Estimates for ideal, clean interfaces

Task: estimate the ML-predicted r²SCAN+rVV10 result for PrCd(111)/PbSb2O6(11-20) (remark: this method failed a lab check: work of separation).
Answer: work of separation 3.69 J/m²

Q: What does ML-predicted r²SCAN+rVV10 give for K2S(110)/LaYO3(100)?
A: The work of separation is 0.68 J/m².

Q: What does ML-predicted r²SCAN+rVV10 give for LuIr2(111)/rhombohedral InSe(0001) (remark: this method failed a lab check: work of separation)?
A: The work of separation is 1.69 J/m².

Task: estimate the ML-predicted r²SCAN+rVV10 result for Pt6Si5(001)/BaAg5(10-10).
Answer: work of separation 2 J/m²

Task: estimate the ML-predicted r²SCAN+rVV10 result for LaRh(010)/BaCu2O2(001) (remark: this method failed a lab check: work of separation).
Answer: work of separation 2.17 J/m²

Task: estimate the ML-predicted r²SCAN+rVV10 result for Nb2Se3(10-1)/IrSi(101).
Answer: work of separation 0.82 J/m²

Q: What does ML-predicted r²SCAN+rVV10 give for a film of CoAl(110) on fluorite-type CdF2(110) (remark: this method failed a lab check: a work of adhesion's change between two substrates)?
A: The work of separation is 1.31 J/m².

Q: What does ML-predicted r²SCAN+rVV10 give for a film of Ni(001) on TaN-terminated TaN(11−21) (ε-TaN type) (remark: this method has passed no lab check, and failed one on pairs that react)?
A: The work of separation is 3.47 J/m².

Q: What does ML-predicted r²SCAN+rVV10 give for Sr(0001)/LiGa(110)?
A: The work of separation is 1.26 J/m².

Task: estimate the ML-predicted r²SCAN+rVV10 result for P63/mmc Ti(0001) on R-3c Ga2O3(0001) (remark: this method failed a lab check: work of separation).
Answer: work of separation 3.08 J/m²

Q: What does ML-predicted r²SCAN+rVV10 give for P6/mmm TiB2(0001) on F-43m InP(111)B (remark: this method failed a lab check: work of separation)?
A: The work of separation is 3.83 J/m².

Q: What does ML-predicted r²SCAN+rVV10 give for RuAs2(001)/LiRhO2(0001)?
A: The work of separation is 1.03 J/m².

Task: estimate the ML-predicted r²SCAN+rVV10 result for Pm-3m NbRh3(111) on Fm-3m Co2MnGa(100).
Answer: work of separation 4.98 J/m²

Task: estimate the ML-predicted r²SCAN+rVV10 result for a film of Pt(111) on β-NaFeO2-type LiGaO2(010) (remark: this method failed a lab check: a work of adhesion's change between two substrates).
Answer: work of separation 1.38 J/m²

Task: estimate the ML-predicted r²SCAN+rVV10 result for Au(110)/YN(100) (remark: this method failed a lab check: work of separation).
Answer: work of separation 1.44 J/m²

Task: estimate the ML-predicted r²SCAN+rVV10 result for Pnma TiSi(110) on Cmcm ZrGe2(001).
Answer: work of separation 2.08 J/m²

Q: What does ML-predicted r²SCAN+rVV10 give for YCuO2(11-22)/NaBr(100)?
A: The work of separation is 0.65 J/m².

Q: What does ML-predicted r²SCAN+rVV10 give for a film of Pd(001) on FeSi-type RhSi(001) (remark: this method has passed no lab check, and failed one on pairs that react)?
A: The work of separation is 3.54 J/m².

Task: estimate the ML-predicted r²SCAN+rVV10 result for Nb4O5(100)/ScPt(110).
Answer: work of separation 3.28 J/m²

Task: estimate the ML-predicted r²SCAN+rVV10 result for Pnma PbBr2(001) on P-421m BaS3(101).
Answer: work of separation 0.5 J/m²

Q: What does ML-predicted r²SCAN+rVV10 give for Im-3m Cr(100) on R-3m GaGeTe(0001) (remark: this method failed a lab check: work of separation)?
A: The work of separation is 0.78 J/m².

Q: What does ML-predicted r²SCAN+rVV10 give for Pnma YFeO3(001) on F-43m ZnS(110)?
A: The work of separation is 1.3 J/m².

Task: estimate the ML-predicted r²SCAN+rVV10 result for In(001)/tetragonal GeO2(100) (remark: this method failed a lab check: work of separation).
Answer: work of separation 0.44 J/m²

Q: What does ML-predicted r²SCAN+rVV10 give for Zr3Te(100)/AgGaS2(101) (remark: this method failed a lab check: work of separation)?
A: The work of separation is 2.46 J/m².

Task: estimate the ML-predicted r²SCAN+rVV10 result for AlP(100)/InGaP2(112) [zincblende (110)].
Answer: work of separation 1.49 J/m²

Task: estimate the ML-predicted r²SCAN+rVV10 result for SrSn(001)/ScSi(001).
Answer: work of separation 1.02 J/m²

Task: estimate the ML-predicted r²SCAN+rVV10 result for PtSb(10-10)/GdScO3(100) (remark: this method failed a lab check: work of separation).
Answer: work of separation 0.69 J/m²

Q: What does ML-predicted r²SCAN+rVV10 give for Hf5Ge3(10-10)/NdGaO3(001) (remark: this method failed a lab check: work of separation)?
A: The work of separation is 3.12 J/m².

Task: estimate the ML-predicted r²SCAN+rVV10 result for CaTi2O4(001)/InF3(0001) (remark: this method failed a lab check: work of separation).
Answer: work of separation 2.56 J/m²

Q: What does ML-predicted r²SCAN+rVV10 give for monoclinic Ga2O3(100)/Bi2O2S(110)?
A: The work of separation is 0.46 J/m².

Task: estimate the ML-predicted r²SCAN+rVV10 result for F-43m GaSb(111)A on R-3 ZnTiO3(0001).
Answer: work of separation 0.83 J/m²

Task: estimate the ML-predicted r²SCAN+rVV10 result for Pd7Se4(010)/CaIn2P2(0001) (remark: this method failed a lab check: work of separation).
Answer: work of separation 2.2 J/m²